ScSiSe3 (No. 148) by ML-r²SCAN+rVV10 -> estimated band-gap energy 1.47 eV
HfO2/largely disordered AlCa interface by ML-DFT-r2SCAN (remark: a learned potential made the glass) -> unrelaxed work of separation 2.80 J m⁻²
MgNb2Ru3 (No. 164), (0001) face by ML-DFT-r2SCAN -> adsorption energy E_ads of O at the r2SCAN level -1.37 eV
rock-salt NbN (100)/monoclinic V2O5 (001) interface by ML-r²SCAN+rVV10 with HSE06 band edges (remark: this method failed a lab check) -> n-SBH 0.28 eV
Na4TlCl5 (I4/m) by ML-DFT-HSE06 -> estimated band-gap energy 4.37 eV
AlIn2GaN4 (No. 1), (10-1) face, from the bulk band edges by ML-DFT-r2SCAN -> ionisation energy 5.44 eV
SmMn2Si2 (No. 139) by ML-DFT-r2SCAN -> G 75 GPa
Cu (Fm-3m), dilute Ta solute by ML-DFT-r2SCAN -> dissolution energy from the elemental solute 1.39 eV
amorphous Fe42Ti38Bi20 oxide by ML-r²SCAN+rVV10 (remark: a learned potential made the glass) -> formation energy -2.47 eV/atom
In0.625Ga0.375Sb/AlAs0.0625Sb0.9375 interface, strained to GaSb (001) by ML-HSE06+SOC (remark: this method failed a lab check) -> hole barrier from the first layer into the second layer 0.67 eV
SnGeO4 (No. 65), N_O center by ML-DFT-HSE06 (remark: further charges may be stable) -> ε(0/-1) − E_v 2.27 eV
V3Sn–Si (001) interface, with Se segregation by ML-r²SCAN with HSE06 band edges (remark: this method failed a lab check) -> n-SBH 0.39 eV